| Compound | Space group | Method | Incompressibility K [GPa] |
|---|---|---|---|
| NdNi2Al2 | I4/mmm | ML-DFT (r2SCAN) | 107 |
| Y2ZnSbO6 | P-1 | ML-r2SCAN+U | 123 |
| Y3Cu2Sb3Se2S2 | Cmmm | ML-DFT (r2SCAN) | 71 |
| ZrOS | P4/nmm | ML-DFT (r2SCAN) | 181 |
| Ge2OS | Pmc21 | ML-r2SCAN+rVV10 | 23 |
| DyRu4Zn2 | Pnnm | ML-DFT (r2SCAN) | 174 |
| BaB2Te4 | P4/nbm | ML-r2SCAN+rVV10 | 28 |
| Sc6Ru5Ag | Immm | ML-DFT (r2SCAN) | 139 |
| Y3GaTe | Cmcm | ML-r2SCAN+rVV10 | 64 |
| ScNi5Rh7 | Imm2 | ML-DFT (r2SCAN) | 217 |
| Zr3AgPd3Rh2 | Cmcm | ML-DFT (r2SCAN) | 169 |
| KAg4AuS5 | R3 | ML-DFT (r2SCAN) | 33 |
| MgFe2Ge4O12 | C2/c | ML-r2SCAN+U | 108 |
| MgHf2Mo | P4/mmm | ML-DFT (r2SCAN) | 90 |
| Ca2Sc3SiAu2 | I4/mmm | ML-DFT (r2SCAN) | 62 |
| Ba12Pd6Ag | Im-3 | ML-DFT (r2SCAN) | 18 |
| TiVInFe2IrPd10 | F-43m | ML-DFT (r2SCAN) | 184 |
| Ti3NiRh2AuAl2 | Amm2 | ML-DFT (r2SCAN) | 176 |
| Ta2ZrFeC3 | Cmcm | ML-DFT (r2SCAN) | 251 |
| CrBi2O2Se3 | I4/mmm | ML-DFT (r2SCAN) | 77 |
| Cu2SiSe3 | P21/c | ML-r2SCAN+rVV10 | 45 |
| BaCaMg2Si2 | P-3m1 | ML-DFT (r2SCAN) | 41 |
| La2IrZn3 | P-3m1 | ML-DFT (r2SCAN) | 74 |
| Mn3NbSe4 | P-43m | ML-r2SCAN+rVV10 | 29 |
| CaSc10Al5Ni6Sb2 | P1 | ML-DFT (r2SCAN) | 90 |
| Cu3SnO2(PO4)2 | P21/m | ML-DFT (r2SCAN) | 97 |
| Te2S3 | P3221 | ML-r2SCAN+rVV10 | 16 |
| F2FeIn8 | P4/mmm | ML-DFT (r2SCAN) | 46 |
| Sc3Ti(PO4)6 | R3 | ML-r2SCAN+U | 40 |
| HfZnFe4B6O16 | P21/c | ML-r2SCAN+U | 145 |
| Sr2NaRuO6 | Fm-3m | ML-r2SCAN+U | 97 |
| TiC2O4 | C2/c | ML-r2SCAN+rVV10 | 39 |